amorphous Ge0.7Hf0.3O2 on InGaP2
functional: ML-r2SCAN with hybrid band edges
remark: a learned potential made the glass; this method failed a lab check
conduction-edge offset (Ge<sub>0.7</sub>Hf<sub>0.3</sub>O<sub>2</sub> relative to InGaP<sub>2</sub>): 1.3 eV

a-Y<sub>0.7</sub>Al<sub>0.3</sub>O<sub>1.09</sub>N<sub>0.27</sub> on GaN
functional: ML-r2SCAN with hybrid band edges
remark: a learned potential made the glass; this method failed a lab check
conduction-edge offset (Y<sub>0.7</sub>Al<sub>0.3</sub>O<sub>1.09</sub>N<sub>0.27</sub> relative to GaN): 1.4 eV

a-Al<sub>0.6</sub>Lu<sub>0.4</sub>O<sub>1.5</sub> on monolayer WS<sub>2</sub>
functional: ML-r2SCAN with hybrid band edges
remark: a learned potential made the glass; this method failed a lab check
conduction-edge offset (Al<sub>0.6</sub>Lu<sub>0.4</sub>O<sub>1.5</sub> relative to WS<sub>2</sub>): 2.3 eV

a-Ti<sub>0.8</sub>Hf<sub>0.2</sub>O<sub>2</sub> on InAs
functional: ML-r2SCAN with hybrid band edges
remark: a learned potential made the glass; this method failed a lab check
conduction-edge offset (Ti<sub>0.8</sub>Hf<sub>0.2</sub>O<sub>2</sub> relative to InAs): 2.1 eV